Surrogate-model predictions

Formula & Functional & Remark & Interfacial work of separation [J m⁻²] \\
\hline
GeTe (110) (Fm$\bar{3}$m)/LuNiSb (110) (F$\bar{4}$3m) stack & ML-predicted r2SCAN+rVV10 & - & 1.87 \\
HoHg (111) (Pm$\bar{3}$m)/Fe$_2$O$_3$ (0001) (R$\bar{3}$c) stack & ML-predicted r2SCAN+rVV10 & this method failed a lab check: work of separation & 3.84 \\
TaB$_2$ (10$\bar{1}$1) (P6/mmm)/NiO (100) (Fm$\bar{3}$m) stack & ML-predicted r2SCAN+rVV10 & this method failed a lab check: work of separation & 1.43 \\
CuAu$_3$ (110) (Pm$\bar{3}$m)/LiPd (10$\bar{1}$0) (P$\bar{6}$m2) stack & ML-predicted r2SCAN+rVV10 & - & 3.01 \\
Pm-3m KZnF3(100) on Pm-3m BaZrO3(100) & ML-predicted r2SCAN+rVV10 & - & 2.39 \\
Cu$_2$HgGeS$_4$ (110) (I$\bar{4}$2m)/InGaSb$_2$ (001) (P$\bar{4}$m2) [zincblende (100)] stack & ML-predicted r2SCAN+rVV10 & - & 0.98 \\
Pt$_2$B (0001) (P6$_3$/mmc)/WB$_2$ (0001) (P6$_3$/mmc) stack & ML-predicted r2SCAN+rVV10 & - & 5.92 \\
Cd (0001)/anti-CdI2-structured Nb$_2$C (01$\bar{1}$2) & ML-predicted r2SCAN+rVV10 & this method has passed no lab check, and failed one on pairs that react & 2.44 \\